Estimated by a model fitted to DFT

formula; theory; remark; interfacial work of separation [J/m^2]
R-3m RbTbS2(10-14) on P4/nmm BaHCl(101); estimated r²SCAN+rVV10; -; 0.63
CoGe (100) on a TaTe2 (20-1) substrate; estimated r²SCAN+rVV10; -; 0.92
HoTe (100) on a CuCrO2 (1-102) substrate; estimated r²SCAN+rVV10; this method failed a lab check: work of separation; 1.28
Cs (110) on a MgCl2 (0001) substrate; estimated r²SCAN+rVV10; this method failed a lab check: work of separation; 0.3
FeAl3Si2 (110) on an AlF3 (0001) substrate; estimated r²SCAN+rVV10; this method failed a lab check: work of separation; 0.91
Co2FeAl (111) on a BaZnO2 (10-10) substrate; estimated r²SCAN+rVV10; this method failed a lab check: work of separation; 2.05
Y3Ge4 (001) on a WC (11-20) substrate; estimated r²SCAN+rVV10; -; 2.99
FeNi (001) on a La4Ti3O12 (10-14) substrate; estimated r²SCAN+rVV10; this method failed a lab check: work of separation; 1.38
Cs2PbCl6 (111) on a hexagonal Si3N4 (0001) substrate; estimated r²SCAN+rVV10; -; 1.44
Si2N2O (110) on a MgTiO3 (01-12) substrate; estimated r²SCAN+rVV10; -; 2.79
ZrNi3 (10-10) on a BaZrO3 (100) substrate; estimated r²SCAN+rVV10; this method failed a lab check: work of separation; 2.21
TaIrTe4 (001) on a ZrTe (10-10) substrate; estimated r²SCAN+rVV10; -; 0.3
TiB2 (0001) on a LiCl (100) substrate; estimated r²SCAN+rVV10; this method failed a lab check: work of separation; 0.88
NbRu (101) on a V (111) substrate; estimated r²SCAN+rVV10; -; 4.74
LiZn (110) on a Ta2Se (001) substrate; estimated r²SCAN+rVV10; -; 0.77
Ti (10-10) on a TaN (10-11) [P-62m] substrate; estimated r²SCAN+rVV10; -; 4.97